Machine-learning estimates, not calculations

According to ML-HSE06, the nearest-neighbour pair of the Cu interstitial and P occupying one Si site in c-Si (remark: shallow levels aren't counted) has a +2/+1 level relative to the VBM of 0.53 eV.

According to ML-estimated HSE06, Be on Si's site next to interstitial Ni in 3C-SiC has a complex binding energy for total charge +1 of 2.01 eV.

At the ML-HSE06 level, the Na interstitial paired with La at a site normally held by Hf at nearest-neighbour distance in monoclinic HfO2 shows a neutral complex dissociation energy of 5.14 eV.

At the ML-r2SCAN level, interstitial Sb in charge state +5 in CaF2 (fluorite-type) shows a rate-limiting migration barrier of 3.02 eV.

At the surrogate HSE06 level, S on O's site next to Zn on Al's site in corundum (Al2O3) shows a neutral-state association energy of 1.69 eV.

According to estimated HSE06, the Ca_In-Fe_In pair in bixbyite In2O3 (remark: shallow levels aren't counted) has a transition level above valence band (0/-1) of 1.12 eV.

According to estimated HSE06, the Ta_Zr-Ni_i complex in monoclinic ZrO2 (space group P21/c) has an energy released by the reaction Ta_Zr(+1) + Ni_i(+2) → Ta_Zr–Ni_i(+3) of -0.28 eV.

At the ML-predicted HSE06 level, substitutional Ti on the Zn site immediately neighbouring one In atom in place of a host Zn atom in wurtzite ZnO shows a neutral-state association energy of -0.26 eV.

According to ML-HSE06, a complex of Be substituting for Hf and a Co_i interstitial in HfZrO4 (space group Pc) (an ordered alloy) has a binding energy (positive if they attract) (Be_Hf(-2) + Co_i(+3) → Be_Hf–Co_i(+1)) of 2.84 eV.

At the surrogate HSE06 level, As in place of one N atom paired with Zn in place of one Al atom in 2H-AlN (remark: shallow levels aren't counted) shows a +2/+1 ionization level above the VBM of 1.08 eV.

At the ML-HSE06 level, As on Ge's site next to interstitial Mn in SiGe, ordered as zinc blende (the real alloy is random) (remark: shallow levels aren't counted) shows a ε(+1/0) − E_V of 0.87 eV.

At the surrogate HSE06 level, Mg on In's site next to interstitial O in ZB InP shows a binding energy (positive if they attract) (between neutral defects) of 0.32 eV.

According to estimated HSE06, a complex of Ba occupying one Ga site and the Si-on-Ga substitution at nearest-neighbour separation in wurtzite GaN has a binding energy, neutral complex from neutral partners of 2.99 eV.

According to ML-HSE06, the N interstitial in the first coordination shell of C at an interstitial site in zinc-blende GaP (space group F-43m) has a binding energy of the -1 complex of 2.05 eV.

According to ML-estimated HSE06, oxygen substituting for sulfur next to tungsten at a zinc site in sphalerite (ZnS) has a binding energy of the +2 complex of 0.35 eV.

According to surrogate HSE06, the La_Ga substitutional defect with Cd occupying one Ga site as its nearest neighbour in zinc-blende GaAs has a binding energy (positive if they attract) (between neutral defects) of 0.11 eV.